Approximate values: calculated results with some random noise added.

For Be in place of Al or Ga at the interface of AlAs on GaAs(001) (0.78×10¹⁴ per cm²), approximate DFT (r2SCAN) gives the segregation energy (from the interior of GaAs) as about 0.0 eV.
For the copper interstitial defect at the interface formed by Si0.5Ge0.5 on the (001) face of germanium (areal density 1.55 × 10¹⁴ cm⁻²) (remark: another sort of site lies lower; the alloy is an ordered stand-in), the approximate DFT (r2SCAN) segregation energy (from the interior of Si0.5Ge0.5) is about 0.17 eV.
This section concerns a substitutional Sn impurity (Al or Ga site) at the AlAs/GaAs(001) interface (areal density 0.78 × 10¹⁴ cm⁻²), whose segregation energy (from the interior of GaAs) in approximate DFT (r2SCAN) is 0.08 eV.
Note on H in an interfacial interstitial site of the Ge-on-Si0.25Ge0.75(001) heterostructure (areal density 1.59 × 10¹⁴ cm⁻²) (remark: the alloy is an ordered stand-in): segregation energy (from the interior of Ge) with approximate hybrid DFT (HSE06) is -0.06 eV.
Turning to Bi_N at the AlN/GaN(0001) interface (areal density 2.85 × 10¹⁴ cm⁻²), the approximate DFT (r2SCAN) segregation energy (from the interior of GaN) amounts to 0.0 eV.
The approximate DFT (r2SCAN) functional places the segregation energy (from the interior of In0.25Ga0.75As) for a substitutional Al impurity (Ga or In site) at the In0.25Ga0.75As/GaAs(001) interface (areal density 1.56 × 10¹⁴ cm⁻²) at 0.0 eV.
For H as an interstitial at the interface of In0.5Ga0.5As on InP(001) (1.43×10¹⁴ per cm²), the approximate DFT (r2SCAN) segregation energy (from the interior of InP) is 0.01 eV.
